# Output of a DFT surrogate for real and hypothetical materials

At the ML-r2SCAN shifted to the HSE06 gap level, trigonal CdMoTeO₆ (space group P312, no. 149) shows a static index of refraction (electronic only) of 2.37. At the ML-r2SCAN+rVV10 and r2SCAN level, orthorhombic Ba₂BiInO₅ (space group Cmc2₁, no. 36) shows a highest shear-mode piezoelectric charge coefficient of 21.6 pC/N. At the ML-DFT-r2SCAN level, tetragonal CsIO₄ (space group I4₁/a, no. 88) shows a vibrational free energy at 298 K of 1 meV per atom. According to ML-DFT-r2SCAN, orthorhombic Cu₂S (space group Cmcm, no. 63) has a cell volume per atom of 16.0 Å³ per atom.